Estimated by a model fitted to DFT

formula, method, remark, result
film of hexagonal Er(0001) on hexagonal ScB2(10-11), surrogate r2SCAN+rVV10, -, work of interfacial separation 2.93 J m-2
film of hexagonal Zr(10-10) on cubic MgO(100), surrogate r2SCAN+rVV10, this method failed a lab check: work of separation, work of interfacial separation 1.2 J m-2
Im-3m Ir3Ge7(110) on Fm-3m Al(100), surrogate r2SCAN+rVV10, -, work of interfacial separation 2.38 J m-2
film of hexagonal Zr(10-11) on orthorhombic PtGe2(010), surrogate r2SCAN+rVV10, -, work of interfacial separation 3.24 J m-2
film of orthorhombic Ag3Sn(100) on monoclinic Cu6Sn5(001), surrogate r2SCAN+rVV10, -, work of interfacial separation 1.68 J m-2
film of TaN(10-10) (P-6m2) on cubic TiW(111) [bcc (111)], surrogate r2SCAN+rVV10, -, work of interfacial separation 3.47 J m-2
Ta(110) on BN(110) (zinc blende structure), surrogate r2SCAN+rVV10, this method failed its lab check, work of separation (WoS) 3 J m-2
film of cubic YP(100) on orthorhombic V3B4(001), surrogate r2SCAN+rVV10, -, work of interfacial separation 2.42 J m-2
film of trigonal Ta2C(0001) on tetragonal CdAs2(100), surrogate r2SCAN+rVV10, this method failed a lab check: work of separation, work of interfacial separation 2.95 J m-2
film of tetragonal CoPt(001) on tetragonal RuO2(101), surrogate r2SCAN+rVV10, -, work of interfacial separation 3.38 J m-2
P63/mmc Os(10-10) on Fm-3m Ca(100), surrogate r2SCAN+rVV10, -, work of interfacial separation 2.79 J m-2
film of hexagonal Ru2B3(10-10) on orthorhombic Cr3C2(101), surrogate r2SCAN+rVV10, -, work of interfacial separation 5.32 J m-2
film of cubic Mo3Ga(110) on orthorhombic Ag2BaSnSe4(001), surrogate r2SCAN+rVV10, this method failed a lab check: work of separation, work of interfacial separation 2.62 J m-2
film of orthorhombic Cu3Al(100) on hexagonal Ti2GaN(0001), surrogate r2SCAN+rVV10, -, work of interfacial separation 4.3 J m-2
film of tetragonal Pd4S(100) on hexagonal InGaO3(0001), surrogate r2SCAN+rVV10, this method failed a lab check: work of separation, work of interfacial separation 1.5 J m-2
film of hexagonal CuS(0001) on tetragonal Mo3B2(110), surrogate r2SCAN+rVV10, -, work of interfacial separation 3.85 J m-2
interface between Ca(111) and Sn-terminated CaSnO3(010), surrogate r2SCAN+rVV10, this method failed a lab check: a work of adhesion's change between two substrates, work of separation (WoS) 3.3 J m-2
film of hexagonal Be(10-10) on cubic ZrO2(111), surrogate r2SCAN+rVV10, this method failed a lab check: work of separation, work of interfacial separation 1.02 J m-2
Fm-3m TiN(100) on P6/mmm HfB2(10-11), surrogate r2SCAN+rVV10, -, work of interfacial separation 2 J m-2
film of orthorhombic LaRh(001) on cubic Ag(111), surrogate r2SCAN+rVV10, -, work of interfacial separation 1.9 J m-2
film of monoclinic Y2Si2O7(010) on rhombohedral NaScO2(10-14), surrogate r2SCAN+rVV10, -, work of interfacial separation 1.29 J m-2
film of GaSe(0001) (P-6m2) on cubic AgCl(100), surrogate r2SCAN+rVV10, -, work of interfacial separation 0.35 J m-2
film of orthorhombic PtGe2(110) on cubic SmRh(110), surrogate r2SCAN+rVV10, -, work of interfacial separation 2.53 J m-2
film of orthorhombic Pd3S(110) on tetragonal MnIr(110), surrogate r2SCAN+rVV10, -, work of interfacial separation 3.33 J m-2